Values estimated by a neural network for materials that may not exist (not simulated directly).

Nb2N [P-31m] / ML-r2SCAN / phonon free energy Fph(200 K) 46.6 meV/atom
Cr2MoGa [Fm-3m] / ML-r2SCAN / cohesive energy 3.87 eV per atom